| compound | space group | functional | unscreened Drude plasma energy [eV] |
|---|---|---|---|
| In4ZnSr | Pmma | ML-DFT (r2SCAN) | 4.79 |
| Rh4TaMg3 | Pmmm | ML-DFT (r2SCAN) | 3.90 |
| V2Pt2MgCa | P-3m1 | ML-DFT (r2SCAN) | 2.90 |
| Y2TmMg | P4/mmm | ML-DFT (r2SCAN) | 2.87 |
| Sn2Al3NiCa3 | C2/m | ML-DFT (r2SCAN) | 3.28 |
| Fr2CoSc | P4/mmm | ML-DFT (r2SCAN) | 2.05 |
| Pd3La3Si7 | Amm2 | ML-DFT (r2SCAN) | 3.19 |
| Pt2Zn4NbMnBa2 | F-43m | ML-DFT (r2SCAN) | 2.45 |
| Ba4Zn3Pt4Au | P213 | ML-DFT (r2SCAN) | 2.58 |
| Ga7Si3 | Pmmm | ML-r2SCAN+rVV10 | 8.76 |
| CoZn2Mg4LiSr2 | Fm-3m | ML-DFT (r2SCAN) | 3.43 |
| In5CoTa | P21/m | ML-DFT (r2SCAN) | 3.09 |
| Ga5ZnMg6 | Cmmm | ML-DFT (r2SCAN) | 9.02 |
| BiMoCa | P4/nmm | ML-r2SCAN+rVV10 | 3.11 |
| IrGdCs2O6 | P3m1 | ML-DFT (r2SCAN) | 1.14 |
| CoMgSi2 | Cmcm | ML-DFT (r2SCAN) | 4.65 |
| Ag4Ga7Zr4C3 | R-3m | ML-DFT (r2SCAN) | 3.45 |
| Ca6Hf3Zr12Si2Sn | Pm | ML-DFT (r2SCAN) | 1.97 |
| Zr9Cr9W8O6 | I212121 | ML-DFT (r2SCAN) | 1.60 |
| Ni3FeCa2Ge4 | P-4m2 | ML-DFT (r2SCAN) | 3.17 |
| GeIr8 | I4/mmm | ML-DFT (r2SCAN) | 5.17 |
| Ca5Te2S2 | C2/m | ML-DFT (r2SCAN) | 1.36 |
| Ga5CoLa6 | Immm | ML-DFT (r2SCAN) | 2.38 |
| Bi11InPd6 | Cm | ML-DFT (r2SCAN) | 3.65 |
| Zn3Cu3Ag2 | Immm | ML-DFT (r2SCAN) | 8.74 |
| Sr2YPd | R3m | ML-r2SCAN+rVV10 | 2.40 |
| TaTi2 | I4/mmm | ML-DFT (r2SCAN) | 4.63 |
| Ca3SiN | Pm-3m | ML-DFT (r2SCAN) | 2.95 |
| Sr6Ga9Si2Ni8 | P63/mmc | ML-DFT (r2SCAN) | 2.70 |
| In7Nb5Mg6La3Ca3 | P1 | ML-DFT (r2SCAN) | 1.85 |
| Al2InZn4 | P3m1 | ML-DFT (r2SCAN) | 8.70 |
| InZn4Au3La2 | P-4m2 | ML-DFT (r2SCAN) | 4.70 |